Estimates, from a fitted model

# ML-estimated direct gap [electron volts]; ML-estimated formation energy [eV per atom]; ML-estimated band gap [electron volts]; ML-estimated incompressibility [GPa]; ML-estimated thermal conductivity [W/(m K)]
C3N: 2.95 0.19 2.83 40.2 36.4
Na2PtN2: 1.84 -0.14 1.03 64 6.0
FeSb4S7: 1.05 -0.34 0.93 35.0 1.26
Bi2Zr3CsI7Cl12: 2.77 -1.41 2.28 12.6 0.484
Rb3AsS3: 3.35 -1.12 2.96 16.3 0.75
AsCl5: 3.21 -0.59 3.05 7.6 1.33
Mg3TiSrSbN3: 1.84 -1.02 1.29 82 2.72
Sr3Ag2Ge2Te8: 0.81 -0.82 0.82 32.3 0.51
Al0.98In0.02N: 5.88 -1.60 5.78 207 52
BeGe2O3: 3.62 -1.87 3.26 45.9 5.2
SnLiAs [P6_3mc]: 0.88 -0.39 0.57 34.6 2.77
Ca0.47Mn2.53O4: 1.93 -2.23 1.80 168 2.84
Ca0.5Sr0.5O: 6.16 -3.18 6.12 101 8.2
SnNa2S3: 3.18 -1.01 2.73 24.7 1.54
SeCrC2: 1.56 0.08 1.58 50 11.6
SrCsPS4: 3.88 -1.41 3.92 21.2 0.90